Properties predicted by machine learning for possibly hypothetical materials

With ML-DD-RSH-CAM, we obtain for Dy on the La site (Dy_{La}) in SrLa₂Al₂O₇ (I4/mmm) (remark: further charges may be stable; 4f levels left out) a transition level ε(+/0) measured from the VBM of 1.15 eV.

Calculations on F on the Se site (F_{Se}) in Tl₂HfSe₃ (P2₁/m) with ML-HSE06 (remark: further charges may be stable) yield a transition level ε(+/0) measured from the VBM of 0.98 eV.

Calculations on a vacant S site (Va_{S}) in GaAsS₄ (I4̄) with ML-HSE06 (remark: further charges may be stable) yield a transition level ε(+/0) measured from the VBM of 0.62 eV.

With ML-r2SCAN with HSE06 band edges, we obtain for a vacant O site (Va_{O}) in yttrium oxytungstate (P2₁2₁2₁) (remark: further charges may be stable) a transition level ε(+/0) measured from the VBM of 4.11 eV.

Calculations on P on the Se site (P_{Se}) in Cu₃NbSe₂S₂ (Cmm2) with ML-HSE06 (remark: further charges may be stable) yield a transition level ε(+/0) measured from the VBM of 0.10 eV.

With ML-DD-RSH-CAM, we obtain for interstitial N in C14H18N4 (Pc) (remark: further charges may be stable) a transition level ε(+/0) measured from the VBM of 1.78 eV.

Calculations on C vacancy in C9H14O5 (P21) with ML-HSE06 (remark: further charges may be stable) yield a transition level ε(+/0) measured from the VBM of 0.68 eV.

Calculations on Co on Mo's site in ErMoO4Br (P21/c) with ML-HSE06 (remark: further charges may be stable; 4f levels left out) yield a transition level ε(+/0) measured from the VBM of 0.12 eV.

With ML-DD-RSH-CAM, we obtain for Si on the Al site (Si_{Al}) in LiMgAl₇P₈ (F4̄3m) (remark: further charges may be stable) a transition level ε(+/0) measured from the VBM of 2.46 eV.

Calculations on Zr on the La site (Zr_{La}) in La₂WO₆ (P2₁2₁2₁) with ML-r2SCAN with HSE06 band edges (remark: further charges may be stable) yield a transition level ε(+/0) measured from the VBM of 3.80 eV.

With ML-HSE06, we obtain for P on the N site (P_{N}) in Si₂(CN₂)N₂ (Aea2) (remark: further charges may be stable) a transition level ε(+/0) measured from the VBM of 1.14 eV.

Calculations on a vacant Cd site (Va_{Cd}) in CdZnSi₂As₄ (I4̄2m) with ML-HSE06 (remark: further charges may be stable) yield a transition level ε(+/0) measured from the VBM of 0.12 eV.

Calculations on Cl on the Se site (Cl_{Se}) in lanthanum diselenide (C2/c) with ML-r2SCAN+rVV10 with HSE06 band edges (remark: further charges may be stable) yield a transition level ε(+/0) measured from the VBM of 1.06 eV.

Calculations on Si on the Al site (Si_{Al}) in FrAl₂SbTe₂ (P4̄m2) with ML-HSE06 (remark: further charges may be stable) yield a transition level ε(+/0) measured from the VBM of 1.30 eV.

Calculations on O on the F site (O_{F}) in potassium calcium fluoride (Pnma) with ML-HSE06 (remark: further charges may be stable) yield a transition level ε(+/0) measured from the VBM of 1.84 eV.

Calculations on the H interstitial (Hᵢ) in strontium indate (Pnma) with ML-DD-RSH-CAM (remark: further charges may be stable) yield a transition level ε(+/0) measured from the VBM of 4.60 eV.